Surrogate-model predictions

ML-estimated r²SCAN predicts that oxygen diffusing interstitially in C54 titanium disilicide has a migration barrier of 1.02 eV.